A machine-learned model estimated all of the following values to approximate the stated functional; they are not calculations or measurements. Some random noise has been added.

Within ML-r2SCAN, the dopant segregation energy (best interface site relative to the semiconductor interior, negative if the interface is preferred) for an interstitial Ta atom at the buried interface of amorphous Sn0.6Zn0.4O1.6-covered Si(100) (remark: an idealized interface; a learned potential made the glass) comes to about -0.4 eV.
The ML-HSE06 functional places the E_bind for neutral pair from neutral constituents (energy cost of separating the pair) for a Cr-on-Ga substitution neighboring the Al interstitial in CuAu-type In0.5Ga0.5As (an ordered alloy) at 0.67 eV.
The E_bind (neutral pair from neutral constituents, energy cost of separating the pair) obtained with ML-HSE06 for Ni on W's site next to interstitial Na in 2H-WS2 (P63/mmc) is 1.28 eV.
Using ML-r2SCAN, we find that the relaxed work of adhesion for the Ag(111)/OsB2(210) boundary decorated with B at a coverage of 0.22 ML (remark: not checked against measurements) is about 1.63 J m-2.
The interfacial work of separation obtained with ML-r2SCAN for Mo(110) on LaScO3(001) with P at an areal density of 10.7 nm^-2 trapped beneath the film (remark: not checked against measurements) is 0.8 J m-2.
The binding energy of the complex for neutral pair from neutral constituents (positive = bound) that ML-HSE06 assigns to a Mn(i)-Li(Si) pair in silicon-I is about 2.67 eV.
For the interface between Ru(0001) and Si-terminated La2SiO5(010) containing 1.1e15 C atoms per square centimetre (remark: this method failed a lab check: a work of adhesion's change between two substrates), the ML-r2SCAN+rVV10 interfacial work of separation is about 1.21 J m-2.
The value we adopt for the ML-r2SCAN interface segregation energy (lowest-energy interface site minus semiconductor bulk site) of the Te_Si substitutional defect at the plane of contact between amorphous Ta0.6Si0.4O2.3 and Si(100) (remark: an idealized interface; a learned potential made the glass) is -1.0 eV.
Going by ML-r2SCAN+rVV10, the impurity-modified work of separation for the Bi(0001)/AlN(10-10) interface with 8.3e14 N atoms per square centimetre (remark: this method failed its lab check) should be 0.2 J m-2.
Within ML-r2SCAN+rVV10, the relaxed work of separation for the interface between Sn(100) and Mo2N(101) containing 7.9 Cl atoms per square nanometre (remark: this method has passed no lab check, and failed one on pairs that react) comes to 0.6 J m-2.
For a H atom occupying a Ge lattice site adjacent to Zn in an interstitial position in zinc-blende GeSi (F$\bar{4}$3m, an ordered alloy), the binding energy E$_b$ for neutral defects (positive means attraction) at the ML-HSE06 level of theory is 4.1 eV.
The ML-r2SCAN number for the relaxed film-substrate work of separation of the Fe(110)/MoB(112) stack with Cl at 0.60 monolayer coverage between the layers (remark: not checked against measurements) is 0.30 J m-2.
Within the ML-HSE06 approximation, the binding energy (positive if they attract) (between neutral defects) for Pd on Ge's site next to interstitial Cu in diamond-cubic Ge (Fd-3m) takes the value 1.49 eV.
Question: For the Bᵢ–Br_N center in hexagonal BN, what is the binding energy of the complex for neutral defects (isolated defects minus complex) in ML-HSE06? Answer: 5.36 eV.
Going by ML-r2SCAN+rVV10, the relaxed separation work (lower of the values for leaving the impurity on the film or on the substrate) for Cu(111) on BaO-terminated BaZrO3(001) with a sheet density of 7.6e14 F atoms per cm² trapped beneath the film (remark: this method failed a lab check: a work of adhesion's change between two substrates) should be 0.9 J m-2.
Within ML-HSE06, the binding energy of the added interstitial for the complex formed when Co at an interstitial site joins a single Sn4V defect in diamond-cubic Ge (remark: all defects neutral) comes to about 2.03 eV.
For the interface between Pb(001) and NiSi(011) containing 4.5e14 C atoms per square centimetre (remark: this method has passed no lab check, and failed one on pairs that react), the work of separation (relaxed separated slabs minus the joined interface, per unit area, with the impurity on its preferred side) expected from ML-r2SCAN+rVV10 is 1.15 J m-2.
